ML estimates (not first-principles results):

LaSc0.25Al0.75O3/Ca0.5Pb0.5Hf0.25Ge0.75O3 (substrate: LSAT(001)) was studied in an ML model of a dielectric-dependent hybrid+SOC (remark: this method failed a lab check), where its electron barrier from the first layer into the second equals -1.4 eV.
Rb6SiH3S5 (P3m1) was studied in ML-DFT-HSE06, where its estimated band gap equals 2.8 eV.
Within ML-DFT-r2SCAN, the (10-2) surface of Ag6Ge5Au9 (P1) is found to have a work function of 4.7 eV.
Within ML-DFT-PBEsol, the (10-13) surface of Y7In2CN4 (P-3m1) is found to have a work function of 2.9 eV.
Within ML-DFT-r2SCAN, amorphous Ge10In8Se82 (remark: a learned potential made the glass) is found to have a static dielectric constant of 11.
Ba6Bi2TeP2N2 (P1) was studied in ML-DFT-r2SCAN, where its estimated band gap equals 0.4 eV.
monolayer TiS3/Al(100) was studied in ML-r2SCAN+rVV10 with HSE06 band edges (remark: this method failed a lab check), where its electron barrier equals 0.1 eV.
Within ML-DFT-HSE06, the V_P defect in Cu2GaGePS3 (Cm) (remark: further charges may be stable) is found to have a transition level above valence band (0/-1) of 0.7 eV.
Within ML-r2SCAN+rVV10, a bilayer of SnTe (remark: this method failed a lab check) is found to have a work of separation of 0.39 J/m².
Within ML-DFT-r2SCAN, the (013) surface of Fe2HfO5 (Pnma) is found to have an ionization potential of 6.0 eV.
Within ML-DFT-r2SCAN, Mg at infinite dilution in Ti (P63/mmc) is found to have a heat of solution from its element of 0.6 eV.
KAlO2 (Pbca) was studied in ML-DFT-r2SCAN, where its mean electron mass equals 0.4 electron masses.
BiZr2NbO8 (P-1) was studied in ML-r2SCAN+rVV10, where its shear modulus equals 74 GPa.
Within ML-DFT-r2SCAN, LuNiSi (P63/mmc) is found to have a bulk modulus of 124 GPa.
β-Al2O3/β-Ga1.5Al0.5O3 (substrate: β-Ga2O3(001)) was studied in an ML model of a dielectric-dependent hybrid+SOC (remark: this method failed a lab check), where its hole barrier from the first layer into the second equals -0.3 eV.
Within ML-DFT-r2SCAN, the (001) facet of AgYHfSe4 (Pm) is found to have a surface energy of 0.3 J/m².